# Estimates from a network trained on simulations for materials that may not exist

| Compound | Symmetry | System | Theory | Remark | Transition level above valence band (+1/0) [eV] |
|---|---|---|---|---|---|
| Mo2Se3S | Pma2, orthorhombic | S monovacancy (VS) | ML-r2SCAN+rVV10 with HSE06 band edges | further charges may be stable | 0.27 |
| Cd2TeSe | I-42d | Sm on Cd's site | ML-HSE06 | further charges may be stable; 4f levels left out | 1.48 |
| KY3F10 | Fm-3m | Hf on Y's site | ML-HSE06 | further charges may be stable | 7.96 |
| SbNbO5 | P2_1/c, monoclinic | interstitial O (O(i)) | ML-r2SCAN with HSE06 band edges | further charges may be stable | 1.87 |
| Ca2AgBiS4 | Fmm2 | interstitial H | ML-HSE06 | further charges may be stable | 1.27 |
| Zn2SiO4 | Pnma | Al on Zn's site | ML-r2SCAN with HSE06 band edges | further charges may be stable | 4.61 |
| Ba3(BO3)P | P6_3/mmc, hexagonal | C on the P site (CP) | ML-r2SCAN with HSE06 band edges | further charges may be stable | 0.80 |
| indium gallium oxide (InGa3O6) | P-1, triclinic | Pd on the In site (PdIn) | ML-r2SCAN with HSE06 band edges | further charges may be stable | 2.14 |
| BaLaCuRuO6 | I-4, tetragonal | interstitial O (O(i)) | ML-r2SCAN with HSE06 band edges | further charges may be stable | 0.70 |
| strontium scandium tantalum sulfide (Sr2ScTaS6) | P2_1/c, monoclinic | interstitial Sr (Sr(i)) | ML-r2SCAN with HSE06 band edges | further charges may be stable | 1.90 |
| tetragonal BaAgSeF | P4/nmm | Tm-on-Ag substitution | ML-DD-RSH-CAM | further charges may be stable; 4f levels left out | 2.60 |
| SnS | Pnma | Cl on S's site | ML-r2SCAN+rVV10 with HSE06 band edges | further charges may be stable | 1.16 |
| indium aluminum nitride (InAlN2) | Pna2_1, orthorhombic | Ga on the Al site (GaAl) | ML-DD-RSH-CAM | further charges may be stable | 0.45 |
| C3H3N5O4 | P21/c | O vacancy | ML-HSE06 | further charges may be stable | 0.56 |
| magnesium zinc selenide (MgZnSe2) | P-4m2, tetragonal | Gd on the Mg site (GdMg) | ML-r2SCAN+rVV10 with HSE06 band edges | further charges may be stable; 4f levels left out | 2.90 |
| cubic antiperovskite Sr3BiN | - | La on the Sr site (LaSr) | ML-r2SCAN+rVV10 with HSE06 band edges | further charges may be stable | 0.92 |